These calculated values have been blurred a little, so none is exact.

The approximate HSE data give the metastable transition level below conduction band (+1/0) for the vacancy-vacancy pair (VO–VSi) in zircon (ZrSiO4) (remark: the host may rearrange around v_O–v_Si(+1); v_O–v_Si can rearrange into a lower defect) as 4.0 eV.
If you need the segregation energy from the bulk for C replacing Si in atomic plane 1 of the interface between amorphous Ti0.50Si0.50 and Si (site 1, coordinated to 1 Ti and 4 Si, wide sample 10), approximate HSE06+SOC gives about -0.51 eV.
The shift of the electron barrier that approximate r2SCAN (Ansatz, on VASP's structure, k points: 4) assigns to B for Si in plane 1 (site 1, with 2 Ge and 2 Si as neighbours) at a contact of amorphous Ti0.33(Si,Ge)0.67 on Si0.5Ge0.5, sample 2 is about 0.44 eV.
Q: What is the approximate r2SCAN+rVV10 with HSE06 band edges electron barrier from the lower sheet into the upper for a BiTeBr/WSeS heterobilayer? A: about -0.9 eV.
In this work, the segregation energy per defect for Cu Σ11(332) GB + C_i (site 1, 2× supercell) at the approximate r2SCAN (Ansatz, on a learned potential's structure, mesh ang: 32) level is about -1.25 eV.
Our approximate r²SCAN estimate of the transition level above valence band (-1/-2) for N on C's site next to a vacancy of Si in 4H-SiC (P63mc) (remark: N_C–v_Si can rearrange into a lower defect) is 2.3 eV.
Result for the barium-carbon pair (BaHf–CO) in baddeleyite-type HfO2 (remark: the host may rearrange around Ba_Hf–C_O(+6); Ba_Hf–C_O(+6) may not be converged; the host may rearrange around Ba_Hf(0); the host may rearrange around C_O(+6); C_O(+6) may not be converged), approximate r²SCAN level, binding energy (positive if they attract) (Ba_Hf(0) + C_O(+6) → Ba_Hf–C_O(+6)): 2.02 eV.
The predicted lowest energy found relative to the nearest pair (charge -3, 4.52 Å apart) for the aluminum-carbon pair (AlZr–CO) in baddeleyite (ZrO2), using approximate r²SCAN, is -0.3 eV.
With the approximate PBE0 functional, the transition level above valence band (+2/+1) for the carbon-calcium pair (CO–CaZr) in monoclinic ZrO2 (P2_1/c, #14) (remark: the host may rearrange around C_O–Ca_Zr(+2); the host may rearrange around C_O–Ca_Zr(+1)) works out to about 3.25 eV.
Note that the approximate HSE binding energy (positive if they attract) (Fermi level at the conduction band's bottom) for the aluminum-nitrogen pair (AlZn–NTe) in zinc-blende ZnTe is 0.77 eV.
